Machine-learning estimates for real and hypothetical materials (not simulated directly).

Calculations on orthorhombic rubidium tantalate (RbTaO₃) (Pmma) with ML-r2SCAN meta-GGA yield an elastic stiffness constant C33 of 216 GPa. Calculations on orthorhombic VIr₄In₅ intermetallic (P2₁2₁2) with ML-r2SCAN meta-GGA yield an elastic stiffness constant C33 of 219 GPa. With ML-r2SCAN+rVV10, we obtain for orthorhombic Tl₂La₂Ba₄Se₅S₅ (Cmc2₁) an elastic stiffness constant C33 of 69 GPa. With ML-r2SCAN meta-GGA, we obtain for rhombohedral Ta₄MoCo intermetallic (R3̄m) an elastic stiffness constant C33 of 341 GPa. With ML-r2SCAN meta-GGA, we obtain for orthorhombic BiAg₄SbSe₄SO (Pmm2) an elastic stiffness constant C33 of 55 GPa. Calculations on orthorhombic zirconium copper antimonide Zr₆CuSb₂ (Imma) with ML-r2SCAN meta-GGA yield an elastic stiffness constant C33 of 173 GPa. Calculations on tetragonal titanium niobium germanide Ti₄NbGe₃ (I4/mcm) with ML-r2SCAN meta-GGA yield an elastic stiffness constant C33 of 274 GPa. With ML-r2SCAN meta-GGA, we obtain for Na2Ni5(PO4)4 (P-1) an elastic stiffness constant C33 of 170 GPa.